Throughout this document, values are a machine-learned model's estimates of what the named functional would produce, not calculations or measurements. Some random noise has been added.

What does ML-estimated HSE06 give for the binding energy of the added interstitial of Ge (Fd-3m) containing the Nb_i defect attached to the N3V cluster (remark: all defects neutral)? about 3.7 eV.
Using ML-estimated HSE06, we find that the pairing energy (isolated neutral defects minus neutral pair, positive if bound) for Ge with the Au interstitial sitting right next to a substitutional Ti atom is 2.5 eV.
Density functional theory with ML-estimated HSE06 puts the association energy (energy released on pairing, with all species neutral) for a single P atom replacing Ge and N on the Ge sublattice side by side in SiGe, ordered as zinc blende (the real alloy is random) at 0.5 eV.
Result for a pair of adjacent defects in SiGe comprising one H atom in place of a host Ge atom and the H_i defect, ML-estimated HSE06 level, neutral-state binding energy: 2.37 eV.
For the defect-defect binding energy for a complex of the Se-on-Ge substitution and an interstitial Zn atom at nearest-neighbour separation in SiGe (F-43m) (remark: all defects neutral), the ML-estimated HSE06 value is 1.1 eV.
Modelling the vacancy-dopant cluster B4V in silicon after capturing a single Ag interstitial (remark: all defects neutral) with ML-estimated HSE06, one finds that the binding energy of the added interstitial is 4.2 eV.
In the case of an interstitial Fe atom bound to a vacancy decorated with one Sb on adjacent substitutional sites in Ge (Fd-3m) (remark: all defects neutral), the interstitial trapping energy from ML-estimated HSE06 is 3.4 eV.
In the case of one F atom in an interstitial position in the first coordination shell of one Co atom in place of a host Ge atom in SiGe (remark: all defects neutral), the defect-defect binding energy from ML-estimated HSE06 is 1.20 eV.
Estimated defect-pair binding energy for a substitutional Be atom with the B interstitial as its nearest neighbour in Si (Fd-3m) (remark: all defects neutral) (ML-estimated HSE06): 3.6 eV.
The short answer is that the ML-estimated HSE06 pairwise binding energy for silicon with the As_Si substitutional defect sitting right next to the Zn_i defect (remark: all defects neutral) is 0.43 eV.
In ML-estimated HSE06, the interstitial trapping energy (energy before capture minus energy after, neutral charge states throughout) associated with an interstitial W atom held at a monovacancy with two Se substituted in its first shell in germanium is 2.2 eV.
This section concerns the complex formed when the W_i defect joins the dopant-decorated vacancy TeV in Si (remark: all defects neutral), whose incremental interstitial binding energy in ML-estimated HSE06 is 3.25 eV.
The incremental binding energy (separate cluster and interstitial minus the combined complex, all neutral) for N at an interstitial site attached to a cluster of two C substituted next to a vacancy in Si (Fd-3m), according to ML-estimated HSE06, is 3.06 eV.
In this work, the total vacancy-dopant binding energy for a monovacancy with one Sn and three Te substituted in its first shell in silicon (remark: all defects neutral) at the ML-estimated HSE06 level is 8.6 eV.
The pair binding energy (neutral charge states, negative if unbound) that ML-estimated HSE06 assigns to one N atom in place of a host Si atom immediately neighbouring a single Cu interstitial in SiGe is 0.5 eV.
The binding energy (energy released when two neutral defects form a neutral pair) for SiGe, ordered as zinc blende (the real alloy is random) with substitutional Mn on the Si site sitting right next to substitutional Zn on the Ge site, according to ML-estimated HSE06, is about 0.49 eV.
With ML-estimated HSE06, the neutral-pair binding energy for W occupying one Ge site as a nearest neighbour of Ti on a host lattice site in Ge (Fd-3m) is 0.9 eV.
